Surrogate-model predictions

3C-SiC (space group F-43m), B on Si's site next to Sn on Si's site by surrogate HSE06 => binding energy for n-type limit, E$_{F}$ = E$_{c}$ (energy cost of separating the pair) 0.14 eV
diamond cubic elemental silicon, Co$_{\mathrm{i}}$–V$_{\mathrm{Si}}$ pair by ML-HSE06 => binding energy for V$_{\mathrm{Si}}^{×}$ + Co$_{\mathrm{i}}^{•}$ -> (V$_{\mathrm{Si}}$–Co$_{\mathrm{i}}$)$^{•}$ (energy cost of separating the pair) 1.15 eV
GeO2 (space group P42/mnm), Sr migration by the vacancy mechanism, rutile, on Ge's site, paired with a vacancy of Ge, charge -6 by estimated r2SCAN => migration barrier 2.62 eV
ZrO2 (space group P21/c), Ba migration by the vacancy mechanism, monoclinic, on Zr's site, paired with a vacancy of Zr, charge -6 by estimated r2SCAN => migration barrier 2.99 eV
bulk 2H-moly disulfide, interstitial Cu diffusion, q = +2 by ML-predicted r2SCAN => migration barrier 0.62 eV
ceria (ceric oxide) (space group Fm-3m), V$_{\mathrm{O}}$–Zn$_{\mathrm{Ce}}$ pair by ML-HSE06 (remark: shallow levels aren't counted) => (2+/3+) charge transition level above the VBM 0.36 eV
monoclinic hafnium(IV) oxide (space group P2$_{1}$/c), Nb$_{\mathrm{Hf}}$–Cu$_{\mathrm{Hf}}$ pair by ML-predicted HSE06 => binding energy for Cu$_{\mathrm{Hf}}$′′′ + Nb$_{\mathrm{Hf}}$′ -> (Cu$_{\mathrm{Hf}}$–Nb$_{\mathrm{Hf}}$)′′′′ (energy cost of separating the pair) -0.41 eV
theta-aluminum(III) oxide, Si$_{\mathrm{Al}}$–P$_{\mathrm{Al}}$ pair by ML-estimated HSE06 => binding energy for P$_{\mathrm{Al}}^{×}$ + Si$_{\mathrm{Al}}^{•}$ -> (P$_{\mathrm{Al}}$–Si$_{\mathrm{Al}}$)$^{•}$ (energy cost of separating the pair) 0.32 eV